# Properties predicted by machine learning for real and hypothetical materials

## VN(100) contact to ML ZrNCl
ML-r2SCAN+rVV10 with HSE06 band edges results
remark: this method failed a lab check
φ_Bn: 0.1 eV

## Ni2PoO4 in I4_1/a, No. 88
ML-DFT (r2SCAN) results
incompressibility: 163 GPa

## TlBSiSe4 (100) in P2_1/c, No. 14
ML-r2SCAN+rVV10 results
ionisation energy: 5.6 eV

## FeCuSn2S4 in I-4, No. 82
ML-DFT (r2SCAN) results
elastic shear modulus: 20 GPa

## IrCdAgO3 (010) in Cm, No. 8
ML-RPBE results
E_ads(H) from RPBE: -0.7 eV

## Au(111) on top of W5Si3-structured W5Si3(101)
ML-r2SCAN+rVV10 results
remark: this method failed a lab check
interfacial work of separation: 2.9 J m-2

## HfMgRb2S4 in P2/c, No. 13
ML-r2SCAN and r2SCAN+rVV10 results
ε(0): 15

## RuAl(110) on Ca-ended CaSnO3(010) (orthorhombic perovskite structure)
ML-r2SCAN+rVV10 results
remark: this method failed a lab check
interfacial work of separation: 1.1 J m-2

## Pnma Ni2Ge(101)/Fm-3m Na2S(111) stack, lattice match 3
ML-r2SCAN+rVV10 results
remark: this method failed a lab check
interfacial work of separation: 0.7 J m-2

## HfZrSe2S4 in Pm, S vacancy
ML-r2SCAN+rVV10 with HSE06 band edges results
remark: further charges may be stable
trap level E_t − E_v (0/-): 1.3 eV

## Ni2SbS2 in P63/mmc, Ni migration by the vacancy mechanism, path: the easiest
ML-r2SCAN+rVV10 on a learned potential's paths results
E_m: 1.5 eV

## Si in Im-3m, No. 229, single molybdenum impurity atom
ML-DFT (r2SCAN) results
enthalpy of solution from the pure element: 0.9 eV

## PtNi6Mg4As6 (211) in Im-3m, No. 229
ML-DFT (r2SCAN) results
work function φ: 4.3 eV

## β-Al0.25In0.25Ga1.5O3/β-Al0.75In0.5Ga0.75O3 heterojunction, pseudomorphic on β-Al1.25Ga0.75O3(001)
an ML model of a dielectric-dependent hybrid + spin-orbit coupling results
remark: this method failed a lab check
valence band step from β-Al0.75In0.5Ga0.75O3 to β-Al0.25In0.25Ga1.5O3: -0.1 eV

## PbCo in P6/mmm, No. 191
ML-DFT (r2SCAN) results
plasma energy: 3.5 eV

## Cd4Ru2O9 in P21/c, neutral O vacancy, O-rich
ML-DFT (r2SCAN) results
defect formation enthalpy ΔH_f: 2.8 eV

## AgIrY4 in Pc, No. 7
ML-DFT (r2SCAN) results
plasma energy: 1.6 eV

## a-Zn0.77Sn0.17Zr0.06O1.23
ML-DFT (r2SCAN) results
remark: a learned potential made the glass
dielectric constant κ (static): 14

## BaGeS3 in P-31m, No. 162
ML-r2SCAN+rVV10 results
elastic shear modulus: 16 GPa

## Ir4Fe4Ga3InS20 in C2/m, No. 12
ML-DFT (r2SCAN) results
effective mass of electrons: 4 m0

## C10H9AuBrNS in P-1, No. 2
ML-hybrid DFT (HSE06) results
electronic dielectric constant: 3.4

## InAs0.375P0.625/In0.8125Ga0.1875As on In0.375Al0.3125Ga0.3125As(001)
ML-HSE06 + spin-orbit coupling results
remark: this method failed a lab check
valence band step from In0.8125Ga0.1875As to InAs0.375P0.625: -0.3 eV

## a-Ga0.45S0.55
ML-r2SCAN with HSE06's shift results
remark: a learned potential made the glass; this method failed a lab check
estimated Tauc-plot optical bandgap: 2.4 eV

## P4O3Si6 (001) in P2_1/m, No. 11
ML-r2SCAN+rVV10 results
surface energy γ: 0.4 J m-2

## Cd6Zn5Ni in R3m, No. 160
ML-DFT (r2SCAN) results
formation enthalpy: 0.0 eV atom⁻¹

## Pb(001) on top of molybdite-structured MoO3(100)
ML-r2SCAN+rVV10 results
remark: this method failed a lab check
interfacial work of separation: 0.6 J m-2

## largely disordered IrSc on amorphous ZrO2 with 7 O/nm² between them
ML-DFT (r2SCAN) results
remark: a learned potential made the glass; this method failed a lab check
WF_eff: 3.8 eV

## Pd5Co2Au in I4/mcm
ML-DFT (r2SCAN) results
elastic shear modulus: 56 GPa

## Zr3Cu on amorphous SiO2
ML-DFT (r2SCAN) results
remark: a learned potential made the glass; this method failed a lab check
WF_eff: 3.7 eV

## TaGa2Zn4SbN8 in Pm, No. 6
ML-hybrid DFT (HSE06) results
estimated bandgap energy: 2.6 eV

## HfN(100) contact to ML MoSSe (S side down)
ML-r2SCAN+rVV10 results
unrelaxed W_sep: 1.7 J m-2

## CoAl(110) on top of FeSi-structured CoSi(110)
ML-r2SCAN+rVV10 results
remark: this method failed a lab check
interfacial work of separation: 3.5 J m-2